Surrogate-model predictions

We ran ML-predicted r²SCAN+rVV10 on Ir<sub>3</sub>Si(110) on a Ni<sub>3</sub>Sn<sub>4</sub>(20-1) substrate and found that its work of separation is 3.68 J/m².

We ran ML-predicted r²SCAN+rVV10 on InF<sub>3</sub>(01-12) on a monoclinic Ga<sub>2</sub>O<sub>3</sub>(100) substrate and found that its work of separation is 0.61 J/m².

When I4/mmm Sr3Ti2O7(001) on P-4m2 AlInP2(112) [zincblende (110)] is calculated with ML-predicted r²SCAN+rVV10, the work of separation is 0.81 J/m².

When Fe<sub>3</sub>O<sub>4</sub>(100) on a NdSe(100) substrate is calculated with ML-predicted r²SCAN+rVV10, the work of separation is 2.46 J/m².

When TiTe<sub>2</sub>(0001) on a SnO(001) substrate is calculated with ML-predicted r²SCAN+rVV10 (remark: this method failed a lab check: work of separation), the work of separation is 0.26 J/m².

When MgRh<sub>2</sub>O<sub>4</sub>(110) on a CuGaO<sub>2</sub>(01-12) substrate is calculated with ML-predicted r²SCAN+rVV10, the work of separation is 1.64 J/m².

We ran ML-predicted r²SCAN+rVV10 on P63/mmc Nb2GaC(0001) on P-3m1 Nd2O3(0001) (remark: this method failed a lab check: work of separation) and found that its work of separation is 1.81 J/m².

We ran ML-predicted r²SCAN+rVV10 on HfIr<sub>3</sub>(100) on a La<sub>2</sub>Sn<sub>2</sub>O<sub>7</sub>(100) substrate (remark: this method failed a lab check: work of separation) and found that its work of separation is 2.33 J/m².